Machine-learning estimates, not calculations

compound  method  remark  work of separation W_sep [J/m2]
LaZn(111) (Pm-3m)/Fe4N(111) (Pm-3m) junction  ML-estimated r²SCAN+rVV10  -  2.98
PtSb(10-10) (P63/mmc)/CrB4(100) (Pnnm) junction  ML-estimated r²SCAN+rVV10  -  2.91
TiIr3(110) (Pm-3m)/Pd(100) (Fm-3m) junction  ML-estimated r²SCAN+rVV10  -  4.89
ZrTe3(10-1) (P21/m)/LaMg(110) (Pm-3m) junction  ML-estimated r²SCAN+rVV10  -  2.11
Cmce Ga(001) on Pm-3m HfRu(110)  ML-estimated r²SCAN+rVV10  -  3.01
TiAl(101) on top of MgSiN2(100) (β-NaFeO2 type)  ML-estimated r²SCAN+rVV10  this method failed its lab check  2.6
TaIrTe4(001) (Pmn21)/Co2FeAl(110) (Fm-3m) junction  ML-estimated r²SCAN+rVV10  -  1.26
TiN(001) on top of LiAlO2(100) (γ-LiAlO2 type)  ML-estimated r²SCAN+rVV10  this method failed a lab check: a work of adhesion's change between two substrates  0.78
NbGe2(10-10) (P6222)/NbP(001) (I41md) junction  ML-estimated r²SCAN+rVV10  -  3.92
PdCu3(100) (Pm-3m)/LiCoO2(10-14) (R-3m) junction  ML-estimated r²SCAN+rVV10  this method failed a lab check: work of separation  1.68
Ho(10-10) (P63/mmc)/TaB(111) (Cmcm) junction  ML-estimated r²SCAN+rVV10  -  3.66
La(001) on top of N-ended TaN(0001) (tungsten carbide structure)  ML-estimated r²SCAN+rVV10  this method has passed no lab check, and failed one on pairs that react  5.28